Learned estimates of DFT results for possibly hypothetical materials (not calculations).

MoZn8 in I4/mmm, no. 139 was studied in ML-r²SCAN (remark: probably metallic, and in good metals electrons carry most of the heat), where its κL,min equals 0.9 W m⁻¹ K⁻¹.
Within ML-r²SCAN, MgMnRhO6 in P312 (remark: probably metallic, and in good metals electrons carry most of the heat) is found to have a κL,min of 1.7 W m⁻¹ K⁻¹.